{"formula": "Ag2SnF6", "sg": "P21/c", "xc": "ML-r2SCAN meta-GGA", "electronic part of the relative permittivity (εel)": 2.5}
{"formula": "BaPbOTe", "sg": "C2/m", "xc": "ML-r2SCAN+rVV10", "remark": "without LO-TO splitting", "maximum zone-center phonon frequency (no LO-TO splitting) [cm⁻¹]": 460}
{"formula": "CsGdHgO3", "sg": "Cmcm", "xc": "ML-HSE06 hybrid DFT", "electronic part of the relative permittivity (εel)": 3.6}
{"formula": "C6F13Cl3CdN2", "sg": "P21", "xc": "ML-HSE06 hybrid DFT", "estimated band-gap energy [eV]": 6.2}
{"formula": "PdIn/In2AsP (001) interface", "xc": "ML-r2SCAN meta-GGA", "interfacial energy per unit area (γ_int) [J/m²]": 0.8}
{"formula": "EuMg3", "sg": "Pm-3m", "case": "migration of the Mg vacancy, path: the easiest", "xc": "ML-r2SCAN on a learned potential's paths", "activation barrier for hopping [eV]": 0.5}
{"formula": "amorphous SiO2/HfO2 interface modified by an oxide layer of 75 at.% Ce and 25 at.% C on a cation basis", "xc": "ML-r2SCAN meta-GGA", "remark": "a learned potential made the glass; this method failed a lab check; the HfO2 is largely crystalline", "ΔVth [V]": -0.55}
{"formula": "Sc20Zr7N26", "sg": "R3m", "case": "(11-20) facet", "xc": "ML-r2SCAN meta-GGA", "surface energy γ [J/m²]": 2.2}